Properties predicted by machine learning (not first-principles results):

When Ba0.5Sr0.5TiO3/Ba0.5Ca0.5ZrO3 grown on PrScO3(001) is calculated with an ML model of a dielectric-dependent hybrid with spin–orbit coupling (remark: this method failed a lab check), the ΔEv (Ba0.5Sr0.5TiO3 relative to Ba0.5Ca0.5ZrO3) is 0.88 eV. We ran an ML model of a dielectric-dependent hybrid with spin–orbit coupling on CaZrO3/BaTiO3 grown on SrZrO3(001) (remark: this method failed a lab check) and found that its ΔEv (CaZrO3 relative to BaTiO3) is -0.85 eV. When KTaO3/PbHf0.25Ti0.75O3 grown on LaScO3(001) is calculated with an ML model of a dielectric-dependent hybrid with spin–orbit coupling (remark: this method failed a lab check), the ΔEv (KTaO3 relative to PbHf0.25Ti0.75O3) is -0.89 eV. When PbZr0.25Ti0.75O3/SrSnO3 grown on PbZr0.25Ti0.75O3(001) is calculated with an ML model of a dielectric-dependent hybrid with spin–orbit coupling (remark: this method failed a lab check), the ΔEv (PbZr0.25Ti0.75O3 relative to SrSnO3) is 1.73 eV. We ran an ML model of a dielectric-dependent hybrid with spin–orbit coupling on PbZr0.5Ti0.5O3/LaAlO3 on SrHf0.5Ge0.5O3(001) (remark: this method failed a lab check) and found that its ΔEv (PbZr0.5Ti0.5O3 relative to LaAlO3) is 0.95 eV. When SrZr0.25Hf0.75O3/PbTiO3 grown on SrSn0.5Ti0.5O3(001) is calculated with an ML model of a dielectric-dependent hybrid with spin–orbit coupling (remark: this method failed a lab check), the ΔEv (SrZr0.25Hf0.75O3 relative to PbTiO3) is -1.54 eV. We ran an ML model of a dielectric-dependent hybrid with spin–orbit coupling on β-(In0.125Ga0.875)2O3/β-(Al0.375Ga0.625)2O3 grown on β-Al0.75Ga1.25O3(001) (remark: this method failed a lab check) and found that its ΔEv (β-In0.25Ga1.75O3 relative to β-Al0.75Ga1.25O3) is 0.11 eV. We ran an ML model of a dielectric-dependent hybrid with spin–orbit coupling on β-(Al0.75Ga0.25)2O3/β-Al0.25In0.25Ga1.5O3 grown on β-Ga2O3(010) (remark: this method failed a lab check) and found that its ΔEv (β-Al1.5Ga0.5O3 relative to β-Al0.25In0.25Ga1.5O3) is -0.14 eV. We ran an ML model of a dielectric-dependent hybrid with spin–orbit coupling on SrZrO3/BaHf0.5Sn0.5O3 grown on SrZr0.5Hf0.5O3(001) (remark: this method failed a lab check) and found that its ΔEv (SrZrO3 relative to BaHf0.5Sn0.5O3) is 0.02 eV. We ran an ML model of a dielectric-dependent hybrid with spin–orbit coupling on Ca0.5Pb0.5TiO3/Ca0.5Pb0.5Sn0.5Ti0.5O3 grown on GdScO3(001) (remark: this method failed a lab check) and found that its ΔEv (Ca0.5Pb0.5TiO3 relative to Ca0.5Pb0.5Sn0.5Ti0.5O3) is 0.18 eV. We ran an ML model of a dielectric-dependent hybrid with spin–orbit coupling on SrZr0.25Hf0.75O3/KNbO3 grown on PbHf0.75Ti0.25O3(001) (remark: this method failed a lab check) and found that its ΔEv (SrZr0.25Hf0.75O3 relative to KNbO3) is -0.63 eV. We ran an ML model of a dielectric-dependent hybrid with spin–orbit coupling on K0.5Na0.5Nb0.5Sb0.5O3/PbHf0.5Ti0.5O3 grown on PrScO3(001) (remark: this method failed a lab check) and found that its ΔEv (K0.5Na0.5Nb0.5Sb0.5O3 relative to PbHf0.5Ti0.5O3) is -1.24 eV. We ran an ML model of a dielectric-dependent hybrid with spin–orbit coupling on PbTiO3/LaGaO3 on SrTiO3(001) (remark: this method failed a lab check) and found that its ΔEv (PbTiO3 relative to LaGaO3) is 1.28 eV. We ran an ML model of a dielectric-dependent hybrid with spin–orbit coupling on β-Al1.5Ga0.5O3/β-Ga2O3 on β-Ga2O3(001) (remark: this method failed a lab check) and found that its ΔEv (β-Al1.5Ga0.5O3 relative to β-Ga2O3) is -0.26 eV. When SrZr0.5Sn0.5O3/KTaO3 on Ba0.5Pb0.5TiO3(001) is calculated with an ML model of a dielectric-dependent hybrid with spin–orbit coupling (remark: this method failed a lab check), the ΔEv (SrZr0.5Sn0.5O3 relative to KTaO3) is -0.42 eV. We ran an ML model of a dielectric-dependent hybrid with spin–orbit coupling on K0.5Ag0.5NbO3/Ba0.5Sr0.5HfO3 grown on PbSnO3(001) (remark: this method failed a lab check) and found that its ΔEv (K0.5Ag0.5NbO3 relative to Ba0.5Sr0.5HfO3) is 0.79 eV. When AgNbO3/LaScO3 on PbZr0.25Hf0.75O3(001) is calculated with an ML model of a dielectric-dependent hybrid with spin–orbit coupling (remark: this method failed a lab check), the ΔEv (AgNbO3 relative to LaScO3) is 0.86 eV. When CaSnO3/LaAl0.5In0.5O3 on LaAl0.5Sc0.5O3(001) is calculated with an ML model of a dielectric-dependent hybrid with spin–orbit coupling (remark: this method failed a lab check), the ΔEv (CaSnO3 relative to LaAl0.5In0.5O3) is -0.66 eV. When SrZr0.5Sn0.5O3/YSc0.5In0.5O3 grown on BiInO3(001) is calculated with an ML model of a dielectric-dependent hybrid with spin–orbit coupling (remark: this method failed a lab check), the ΔEv (SrZr0.5Sn0.5O3 relative to YSc0.5In0.5O3) is -0.62 eV. We ran an ML model of a dielectric-dependent hybrid with spin–orbit coupling on β-(Al0.375Ga0.625)2O3/β-(In0.125Ga0.875)2O3 grown on β-Al1.5In0.5O3(001) (remark: this method failed a lab check) and found that its ΔEv (β-Al0.75Ga1.25O3 relative to β-In0.25Ga1.75O3) is -0.05 eV. When BiSc0.5In0.5O3/Ba0.5Sr0.5TiO3 grown on BaSnO3(001) is calculated with an ML model of a dielectric-dependent hybrid with spin–orbit coupling (remark: this method failed a lab check), the ΔEv (BiSc0.5In0.5O3 relative to Ba0.5Sr0.5TiO3) is 0.31 eV. We ran an ML model of a dielectric-dependent hybrid with spin–orbit coupling on β-Al0.5In0.25Ga1.25O3/β-(Al0.625Ga0.375)2O3 grown on β-Al0.5Ga1.5O3(−201) (remark: this method failed a lab check) and found that its ΔEv (β-Al0.5In0.25Ga1.25O3 relative to β-Al1.25Ga0.75O3) is 0.49 eV. When K0.5Na0.5NbO3/YInO3 grown on SrZrO3(001) is calculated with an ML model of a dielectric-dependent hybrid with spin–orbit coupling (remark: this method failed a lab check), the ΔEv (K0.5Na0.5NbO3 relative to YInO3) is 0.28 eV. When NaNb0.25Sb0.75O3/CaSnO3 grown on KTa0.75Nb0.25O3(001) is calculated with an ML model of a dielectric-dependent hybrid with spin–orbit coupling (remark: this method failed a lab check), the ΔEv (NaNb0.25Sb0.75O3 relative to CaSnO3) is 0.29 eV.